Machine-learning estimates, not calculations

P63/mmc Ti2InN(0001) on Fm-3m BaF2(111) | ML-r2SCAN+rVV10 (remark: this method failed a lab check: work of separation) | W_sep: 0.89 J/m²
RuSi(110) with a Sb(0001) overlayer | ML-r2SCAN+rVV10 (remark: this method has passed no lab check, and failed one on pairs that react) | W_sep: 1.12 J/m²